Properties predicted by machine learning for real and hypothetical materials (not calculations).

ML-r²SCAN+rVV10 predicts that Ag1 Cd1 Rb1 S2 in No. 54 has a m_h of 1.2 m₀.
ML-r²SCAN+rVV10, without spin-orbit coupling, averaged at 300 K, over all directions predicts that Cl4 Ga1 Tl1 in No. 62 has a mean hole effective mass m_h* of 2.9 m₀.
ML-DFT-r2SCAN gives Mo1 N1 O7 Se1 in No. 4 a m_h of 11 m₀.
ML-DFT-r2SCAN predicts that Ag1 Nb1 O3 in No. 62 has a m_h of 4 m₀.
ML-DFT-r2SCAN gives Cs1 F1 O2 S1 in No. 62 a m_h of 9 m₀.
ML-DFT-r2SCAN gives Ca1 Ge2 O5 in No. 2 a m_h of 4 m₀.
ML-r²SCAN+rVV10 gives Au2 In1 P1 S4 in No. 1 a m_h of 0.8 m₀.
ML-r²SCAN+U predicts that La3 O7 W1 in No. 22 has a m_h of 7 m₀.